Estimates, from a fitted model

For each compound: ML-estimated heat of formation [eV/atom]; ML-estimated hardness [GPa]; ML-estimated heat conductivity [W/(m K)]
N3O | 0.37 1.15 2.8
Cs2I4Pd | -1.14 0.61 0.71
F4KRh | -2.28 3.25 2.4
Au3Y5 (I4/mcm) | -0.73 2.51 2.9
BaCl6K2Pd | -1.98 1.06 0.8
LaS3 | -1.66 2.72 2.2
Cs1.8Sn0.2CdCl4 | -1.86 0.69 0.45
PrAl0.7Zn2.3 | -0.45 4.36 16
BClO (R-3m) | -1.90 2.94 5.9
Cs2SeBr6 | -1.08 0.76 0.50
Cu4O8Se2Si | -1.18 4.23 1.1
DyLa (R-3m) | -0.05 0.52 10
CsLiSe | -1.39 1.07 1.0
Ba2Ca3Hg3Sr4Te12 | -1.44 1.35 0.54
LiPtNO | -0.67 5.6 12
O4P3 | -1.97 3.60 4.9